Calculated results with some random noise added

Task: estimate the approximate HSE06 result for a vacancy of O next to a vacancy of Zr in HfZrO4 (Pc) (an ordered alloy) (remark: the host may rearrange around v_O–v_Zr(+2); a lower state of v_O–v_Zr(+2) may be missing; v_Zr(0) can rearrange into a lower defect; the host may rearrange around v_Zr(0); v_Zr can rearrange into a lower defect).
Answer: fixed-charge binding energy for v_O(+2) + v_Zr(0) → v_O–v_Zr(+2) 1.34 eV

Q: What does approximate HSE06 give for Bi on the Si sublattice and a single Ni interstitial on neighbouring sites in silicon?
A: The equilibrium binding energy at the conduction band's bottom is -0.12 eV.

Q: What does approximate HSE06 give for a nearest-neighbor pair of a H atom at an interstitial site and an Y atom occupying a Ti site in anatase TiO2 (I41/amd)?
A: The binding energy for Y_Ti(0) + H_i(+1) → Y_Ti–H_i(+1) is 0.38 eV.

Q: What does approximate HSE06 give for Ca on the Al site paired with a H_i interstitial in wurtzite AlN?
A: The binding energy evaluated at the conduction band's bottom is 0.03 eV.

Task: estimate the approximate HSE06 result for a single O atom replacing C with the Ge-on-C substitution as its nearest neighbour in diamond.
Answer: binding energy (positive if they attract) (Ge_C(0) + O_C(-2) → Ge_C–O_C(-2)) 3.41 eV

Q: What does approximate HSE06 give for the Si_Al-H_i pair in zinc-blende AlAs?
A: The binding energy for all-neutral constituents is 2.77 eV.

Q: What does approximate HSE06 give for the N_Ge-V_Ge complex in Ge-I?
A: The binding energy for E_F pinned at the valence band's top is 1.74 eV.

Q: What does approximate HSE06 give for the nearest-neighbour configuration of the N-on-Te substitution and an interstitial H atom in ZnTe (F-43m) (remark: the host may rearrange around N_Te–H_i(-2))?
A: The binding energy when E_F lies at the conduction band's bottom is 0.38 eV.

Q: What does approximate HSE06 give for the C_i-O_i complex in 4H-SiC?
A: The fixed-charge binding energy for C_i(0) + O_i(0) → C_i–O_i(0) is 2.53 eV.

Task: estimate the approximate HSE06 result for Zn on the Al sublattice in the first coordination shell of substitutional Hf on the Al site in α-Al2O3.
Answer: complex binding energy for total charge +2 -0.38 eV

Task: estimate the approximate HSE06 result for Al on Hf's site next to Y on Hf's site in polar orthorhombic HfO2.
Answer: equilibrium binding energy at the conduction band's bottom -0.03 eV

Task: estimate the approximate HSE06 result for the Cl_O-Mg_Zn pair in wurtzite ZnO.
Answer: fixed-charge binding energy (q = +1) -0.07 eV

Q: What does approximate HSE06 give for Mg on Si's site next to Mg on Si's site in α-quartz SiO2 (remark: Mg_Si–Mg_Si can rearrange into a lower defect)?
A: The binding energy (attraction positive) for Mg_Si(-1) + Mg_Si(-1) → Mg_Si–Mg_Si(-2) is 1.51 eV.

Q: What does approximate HSE06 give for a nearest-neighbor pair of titanium on the zirconium site and hafnium on the zirconium site in m-ZrO2?
A: The energy gain upon Hf_Zr(0) + Ti_Zr(+1) → Hf_Zr–Ti_Zr(+1) is 0.09 eV.

Task: estimate the approximate HSE06 result for B on Si's site next to B on Si's site in zinc-blende SiGe (F-43m) (an ordered alloy) (remark: B_Si–B_Si(-2) can rearrange into a lower defect; B_Si(-1) can rearrange into a lower defect).
Answer: charge-neutral pair binding energy -0.44 eV

Task: estimate the approximate HSE06 result for a B_Ga substitution next to a C_N substitution in wurtzite GaN (remark: B_Ga–C_N(+3) has rearranged away from the named sites; the host may rearrange around C_N(+3)).
Answer: association energy for B_Ga(0) + C_N(+3) → B_Ga–C_N(+3) 2.16 eV